Machine-learning estimates, not calculations

formula & method & remark & result \\
\hline
trirutile MgSb$_2$O$_6$(001) with an orthorhombic BaTiO$_3$(100) overlayer & ML-estimated r2SCAN+rVV10 & - & ideal work of separation (W$_{sep}$) 2.05 J m⁻² \\
P63/mcm Ti5Si3(10-10) on Fm-3m PtSn2(110) & ML-estimated r2SCAN+rVV10 & - & ideal work of separation (W$_{sep}$) 2.81 J m⁻² \\
monoclinic Nb$_2$Se$_3$(10-1) with a tetragonal Nb$_3$Si$_2$(100) overlayer & ML-estimated r2SCAN+rVV10 & - & ideal work of separation (W$_{sep}$) 1.99 J m⁻² \\
A15 Cr$_3$Si(100) with an orthorhombic TiSi(210) overlayer & ML-estimated r2SCAN+rVV10 & - & ideal work of separation (W$_{sep}$) 3.6 J m⁻² \\
tetragonal Cs$_2$HgO$_2$(001) with a hexagonal BaAg$_5$(10-10) overlayer & ML-estimated r2SCAN+rVV10 & this method failed a lab check: work of separation & ideal work of separation (W$_{sep}$) 0.52 J m⁻² \\
trigonal MgI$_2$(0001) with a cubic CsAu(110) overlayer & ML-estimated r2SCAN+rVV10 & - & ideal work of separation (W$_{sep}$) 0.25 J m⁻² \\
cubic CdTe(110) with a trigonal TiTe$_2$(0001) overlayer & ML-estimated r2SCAN+rVV10 & this method failed a lab check: work of separation & ideal work of separation (W$_{sep}$) 0.21 J m⁻² \\
rhombohedral SrNiF$_6$(11-20) with a cubic C(111) overlayer & ML-estimated r2SCAN+rVV10 & - & ideal work of separation (W$_{sep}$) 1.78 J m⁻² \\
tetragonal MoO$_2$(001) with a tetragonal Zr$_3$Si(100) overlayer & ML-estimated r2SCAN+rVV10 & - & ideal work of separation (W$_{sep}$) 3.49 J m⁻² \\
orthorhombic Sr$_2$In$_2$O$_5$(100) with an orthorhombic Na$_3$AgO$_2$(110) overlayer & ML-estimated r2SCAN+rVV10 & - & ideal work of separation (W$_{sep}$) 1.98 J m⁻² \\
orthorhombic PdF$_4$(010) with an orthorhombic W$_2$C(010) overlayer & ML-estimated r2SCAN+rVV10 & this method failed a lab check: work of separation & ideal work of separation (W$_{sep}$) 5.64 J m⁻² \\
rhombohedral RbLaSe$_2$(10-14) with a tetragonal LaOCl(001) overlayer & ML-estimated r2SCAN+rVV10 & - & ideal work of separation (W$_{sep}$) 0.31 J m⁻² \\
Cu$_3$Au(111) in contact with rock salt-type NbC(110) & ML-estimated r2SCAN+rVV10 & this method has passed no lab check, and failed one on pairs that react & separation work 3.34 J m⁻² \\
rhombohedral CaCO$_3$(21-34) with a cubic TaC(100) overlayer & ML-estimated r2SCAN+rVV10 & this method failed a lab check: work of separation & ideal work of separation (W$_{sep}$) 0.93 J m⁻² \\
orthorhombic GeS(100) with a B2 ErMg(110) overlayer & ML-estimated r2SCAN+rVV10 & this method failed a lab check: work of separation & ideal work of separation (W$_{sep}$) 1.97 J m⁻² \\
stannite Cu$_2$CdSnTe$_4$(001) with a rhombohedral CuFeO$_2$(01-12) overlayer & ML-estimated r2SCAN+rVV10 & - & ideal work of separation (W$_{sep}$) 0.65 J m⁻² \\
cubic Si(110) with a Heusler Co$_2$MnGe(110) overlayer & ML-estimated r2SCAN+rVV10 & this method failed a lab check: work of separation & ideal work of separation (W$_{sep}$) 3.49 J m⁻² \\
CsCl-type PrHg(111) with a cubic HfB$_{12}$(111) overlayer & ML-estimated r2SCAN+rVV10 & - & ideal work of separation (W$_{sep}$) 3.46 J m⁻² \\
TiAl(101) on MgTiO3(0001) (ilmenite structure) & ML-estimated r2SCAN+rVV10 & this method failed a lab check: a work of adhesion's change between two substrates & separation work 1.72 J m⁻² \\
Fm-3m ThGe(100) on P63/mmc Hf(10-10) & ML-estimated r2SCAN+rVV10 & - & ideal work of separation (W$_{sep}$) 2.77 J m⁻² \\
orthorhombic YCuS$_2$(001) with a trigonal Ti$_2$O(0001) overlayer & ML-estimated r2SCAN+rVV10 & this method failed a lab check: work of separation & ideal work of separation (W$_{sep}$) 2.2 J m⁻² \\
antifluorite K$_2$S(111) with a tetragonal Cu$_2$HgSiTe$_4$(001) overlayer & ML-estimated r2SCAN+rVV10 & - & ideal work of separation (W$_{sep}$) 0.47 J m⁻² \\
rhombohedral CaPtF$_6$(11-20) with a monoclinic Pt$_3$Si(11-1) overlayer & ML-estimated r2SCAN+rVV10 & this method failed a lab check: work of separation & ideal work of separation (W$_{sep}$) 0.94 J m⁻² \\
Pnma CoB(001) on Fm-3m NaBr(100) & ML-estimated r2SCAN+rVV10 & this method failed a lab check: work of separation & ideal work of separation (W$_{sep}$) 0.54 J m⁻² \\